Machine-learning estimates, not calculations

- monoclinic HfO2, Sn_Hf substitutional defect and B on the Hf sublattice on neighbouring sites: ML-HSE06 charge-conserving binding energy for B_Hf(-1) + Sn_Hf(0) → B_Hf–Sn_Hf(-1) 0.27 eV